crystal; symmetry; system; theory; remark; result
Al0.6875Ga0.3125As/InAs on AlAs0.375P0.625(110); -; -; ML-HSE06 with spin–orbit coupling; this method failed a lab check; CBO (InAs relative to Al₀.₆₈₇₅Ga₀.₃₁₂₅As) -0.79 eV
amorphous Nb2O5 on AlGaAs2; -; -; ML-r²SCAN with hybrid band edges; "a learned potential made the glass; this method failed a lab check"; CBO (Nb₂O₅ relative to AlGaAs₂) -0.23 eV
Ti₂Ni₂GaBi; I-42d, No. 122; -; ML-r2SCAN; -; estimated VBM–CBM gap 0.57 eV
Tl₃Sc₂UTe₆; C2/m, No. 12; neutral missing tellurium atom (V_Te), Te-rich; ML-r²SCAN+rVV10; -; formation enthalpy 3.43 eV
Hf₃PtIr₂Bi₃; Imm2, No. 44; -; ML-r2SCAN; -; shear modulus 56 GPa
film of Fe(110) on BaF₂(111); -; -; ML-r²SCAN+rVV10 with HSE06 band edges; -; n-SBH 2.87 eV
Sr2GeTe2S2; P21/m; (001) surface, from the bulk band edges; ML-r²SCAN+rVV10; -; ionization energy 3.59 eV
Ba5Se4S; Immm; (010) surface, from the bulk band edges; ML-r²SCAN+rVV10; -; ionization energy 4.62 eV
thallium in tungsten at 500 K; -; -; ML-r2SCAN; -; Gibbs free energy of grain boundary segregation -1.90 eV
film of crystalline Hf₃Ca on ZrO₂; -; -; ML-r2SCAN; "a learned potential made the glass; this method failed a lab check"; effective metal work function 3.48 eV
Pb4MnSb3O13; Cm; -; ML-r²SCAN+U; -; estimated VBM–CBM gap 0.91 eV
Pr₂Ti₂O₅S₂; C222, No. 21; -; ML-r2SCAN; -; clamped-ion dielectric permittivity ε(∞) 6.16
CaGe₂SeO₈; Cmmm, No. 65; germanium-on-calcium antisite (Ge_Ca), in the growth that favours it most; ML-r²SCAN with HSE06 band edges; further charges may be stable; defect formation energy at mid-gap 0.05 eV
Si₂TaO₅N; I4₁md, No. 109; (100) surface plane; ML-r2SCAN; -; ionization energy 7.19 eV
Rb(NH₃)₂F; C2/c, No. 15; -; ML-r²SCAN+rVV10; -; m_h 6.9 m_0
RuTe2; Pnnm; at 300 K; ML-r2SCAN; -; lattice thermal conductivity κ_l in the absence of isotopic disorder 27.8 W/(m K)